BeAl2SiN4 (I-4), (100) surface; ML-r²SCAN; ionization potential (IP): 5.2 eV
(001) AgIn$_3$As$_2$Se$_2$ surface (P-4m2, tetragonal); ML-r²SCAN; ionization potential (IP): 5.7 eV
Y4Zn2Ni2Se5S5 (Cm), (20-3) surface; ML-r2SCAN+rVV10; ionization potential (IP): 5.5 eV
Li2Tl2NpS4 (C2/m), (001) surface; ML-r²SCAN; ionization potential (IP): 4.4 eV
(20-23) AuGaO$_2$ surface (P6$_3$/mmc, hexagonal); ML-r2SCAN+rVV10; ionization potential (IP): 5.2 eV
InAlP2 (Pmc21), (010) surface; ML-r²SCAN; ionization potential (IP): 5.5 eV
(11-3) ordered K$_{2.25}$Rb$_{0.75}$NiO$_2$ surface (P2$_1$/c, monoclinic); ML-r²SCAN; ionization potential (IP): 1.7 eV
Ba4HfSn2O12 (P63mc), (10-10) surface; ML-r²SCAN; ionization potential (IP): 4.3 eV
(10-2) Co$_2$VF$_4$ surface (P2$_1$/c, monoclinic); ML-r²SCAN; ionization potential (IP): 3.7 eV
MgGeS2 (P-4m2), (001) surface; ML-r²SCAN; ionization potential (IP): 5.3 eV
(010) SrNd$_2$Ga$_2$O$_7$ surface (Cmcm, orthorhombic); ML-r²SCAN (remark: 4f levels left out); ionization potential (IP): 4.8 eV
(120) ordered Zn$_{0.5}$Hg$_{0.5}$SiSb$_2$ surface (I-4, tetragonal); ML-r²SCAN; ionization potential (IP): 4.8 eV